Estimated by a model fitted to DFT

| Crystal | Space group | System | Method | Remark | Result |
|---|---|---|---|---|---|
| crystalline InGaZnO4, with Ga and Zn ordered in rows | - | Al_Ga-O_In complex | estimated HSE06 | shallow levels aren't counted | thermodynamic 0/-1 level above the valence band 2.27 eV |
| WS2 | - | +2 state of Sn in interstitial configuration, bulk 2H | ML-estimated HSE06 | - | migration barrier 1.5 eV |
| α-Al2O3 | - | C_Al-Li_Al complex | ML-predicted HSE06 | - | defect-pair binding energy for C_Al(0) + Li_Al(-2) → C_Al–Li_Al(-2) 0.59 eV |
| α-quartz SiO2 | - | one N atom in place of a host O atom as a nearest neighbour of Al at a site normally held by Si | ML-HSE06 | shallow levels aren't counted | energy of the +3/+2 transition below the conduction band bottom 7.25 eV |
| SiC | - | Li substituting Si and migrating via a Si vacancy carrying total charge +1, 4H | ML-predicted r2SCAN | - | hopping barrier for long-range diffusion 4.22 eV |
| sinoite (Si2N2O) | - | V_N-K_i complex | surrogate HSE06 | - | association energy for v_N(-1) + K_i(0) → v_N–K_i(-1) 3.1 eV |
| MgO | Fm-3m | gallium atom occupying a magnesium site next to a carbon interstitial | ML-estimated HSE06 | shallow levels aren't counted | ε(0/-1) − E_V 4.57 eV |
| silicon | - | interstitial C next to interstitial Mn | ML-HSE06 | - | equilibrium binding energy at the conduction band's bottom 2.23 eV |
| monoclinic HfO2 | - | K on the Hf site next to substitutional Lu on the Hf sublattice | surrogate HSE06 | - | binding energy (Fermi level at the conduction band's bottom) -0.52 eV |
| zinc-blende GaP | F-43m | Li at an interstitial site and the Ni_i defect on neighbouring sites | estimated HSE06 | - | binding energy (positive if they attract) (between neutral defects) 0.16 eV |
| rhombohedral LiTaO3 | - | Hf on interstitial sites, q = +4 | ML-estimated r2SCAN | - | rate-limiting migration barrier 3.33 eV |
| bulk hexagonal BN | - | Mo_B-V_B complex | ML-predicted HSE06 | shallow levels aren't counted | transition level below conduction band (+2/+1) 4.61 eV |
| wurtzite ZnO | P63mc | Mn on Zn's site next to Na on Zn's site | ML-estimated HSE06 | - | binding energy of the neutral pair 1.64 eV |
| cubic In2O3 | - | Cu_In-Y_In complex | estimated HSE06 | shallow levels aren't counted | CBM-referenced depth of ε(-1/-2) 0.74 eV |
| zinc-blende InP | F-43m | Lu_In-W_In complex | ML-predicted HSE06 | shallow levels aren't counted | +2/+1 thermodynamic level below the CBM 0.7 eV |
| β-Ga2O3 | - | single F atom replacing O directly beside substitutional Mo on the Ga site | estimated HSE06 | - | binding energy (positive if they attract) (between neutral defects) 0.07 eV |
| diamond | - | tin in place of one carbon atom paired with a Li_i interstitial | ML-predicted HSE06 | - | binding energy (positive if they attract) (Sn_C(0) + Li_i(-1) → Sn_C–Li_i(-1)) 2.39 eV |
| wurtzite GaN | - | Sn_Ga-Te_N pair | estimated HSE06 | - | binding energy for E_F pinned at the conduction band's bottom -0.72 eV |
| litharge-type SnO | - | C on the O sublattice directly beside a single Sn vacancy | ML-predicted HSE06 | shallow levels aren't counted | thermodynamic charge transition level (+3/+2) from the valence band 0.36 eV |
| HfZrO4 | Pc | nearest-neighbor pair of a Co interstitial and an extra, interstitial Be atom, an ordered alloy | ML-predicted HSE06 | shallow levels aren't counted | E(0/-1) − E_VBM 4.81 eV |
| rhombohedral LaAlO3 | - | S on O's site next to Zn on La's site | ML-estimated HSE06 | - | binding energy of the +3 complex 2.55 eV |
| rutile SnO2 | - | carbon replacing an oxygen atom next to a Si_Sn substitution | ML-HSE06 | shallow levels aren't counted | +6/+4 charge-state transition energy above the VBM 1.07 eV |
| monoclinic ZrO2 | - | Cl-for-O substitution complexed with the vanadium interstitial | ML-predicted hybrid DFT (HSE06) | shallow levels aren't counted | charge-state transition level (6+/4+) referenced to the VBM 0.14 eV |
| CuAu-I ordered InGaAs2 | P-4m2 | W on Ga's site next to interstitial Cu, an ordered alloy | estimated HSE06 | shallow levels aren't counted | +1/0 level, VBM-referenced 0.59 eV |
| ZrSiO4 | I41/amd | Mn on the Si site paired with Sn substituting for Si | estimated HSE06 | shallow levels aren't counted | -1/-2 thermodynamic level (from VBM) 4.08 eV |
| cubic Sc2O3 | Ia-3 | F_i interstitial beside Cd substituting for Sc | ML-HSE06 | - | binding energy of the complex formed via Cd_Sc(0) + F_i(0) → Cd_Sc–F_i(0) 0.88 eV |
| wurtzite AlN | P63mc | vacancy left by a missing Al atom adjacent to Te occupying one N site | estimated HSE06 | shallow levels aren't counted | ε(+2/+1) − E_V 1.42 eV |
| sphalerite ZnSe | - | N on Se's site next to interstitial Fe | estimated HSE06 | - | energy released by the reaction N_Se(-1) + Fe_i(+1) → N_Se–Fe_i(0) 0.83 eV |
| cubic BAs | F-43m | As in place of one B atom paired with an extra, interstitial Fe atom | estimated HSE06 | - | binding energy associated with As_B(+1) + Fe_i(+1) → As_B–Fe_i(+2) 0.19 eV |
| bixbyite Y2O3 | - | S in interstitial configuration in the -2 charge state | ML-predicted r2SCAN | - | long-range migration barrier 1.67 eV |
| YF3 | Pnma | migration of interstitial Ga, orthorhombic, charge +3 | ML-estimated r2SCAN | - | migration barrier 1.58 eV |
| hexagonal La2O3 | P-3m1 | C_O substitution next to substitutional K on the La sublattice | estimated HSE06 | - | fixed-charge binding energy for C_O(-2) + K_La(-2) → C_O–K_La(-4) -0.94 eV |